Properties predicted by machine learning for materials that may not exist (not calculations).

Ca13Ta5Zn5In (space group #123); ML-r2SCAN; G 23 GPa
Ag2Pd3Zn4 (space group #12); ML-r2SCAN; G 36 GPa
Ca3GaN (space group Pm-3m); ML-r2SCAN; G 38 GPa
TaMoNi (space group Ima2); ML-r2SCAN; G 101 GPa